Machine-learning estimates, not calculations

Pt(100) grown on KInTe₂(110) / estimated r²SCAN+rVV10 (remark: this method failed a lab check: work of separation) / work of separation 2.34 J/m²
TaC(100) grown on PdS(001) / estimated r²SCAN+rVV10 (remark: this method failed a lab check: work of separation) / work of separation 1.83 J/m²
Fm-3m TaN(100) on Im-3m Cs(100) / estimated r²SCAN+rVV10 / work of separation 0.44 J/m²
ZrSe₃(001) grown on Li₃Sb(110) / estimated r²SCAN+rVV10 / work of separation 0.64 J/m²